Estimated by a model fitted to DFT

ML-r2SCAN run on HfO2 (P21/c), interstitial Au diffusion, monoclinic, charge +1 finished: rate-limiting migration barrier = 2.43 eV
surrogate HSE06 run on baddeleyite (ZrO2), single Fe atom replacing Zr immediately neighbouring Na occupying one Zr site (remark: shallow levels aren't counted) finished: transition level below conduction band (+1/0) = 4.68 eV
estimated HSE06 run on 4H-SiC, one Al atom in place of a host Si atom next to Pd on the C sublattice finished: binding energy when E_F lies at the valence band's top = 1.91 eV
ML-HSE06 run on α-Al2O3, P at a site normally held by Al directly beside C at a site normally held by O finished: pair binding energy for a Fermi level at mid-gap = 3.25 eV
ML-HSE06 run on alpha-GaN, substitutional Ta on the Ga sublattice paired with a Zr_Ga substitution finished: binding energy (positive if they attract) (Ta_Ga(+2) + Zr_Ga(+1) → Ta_Ga–Zr_Ga(+3)) = -0.78 eV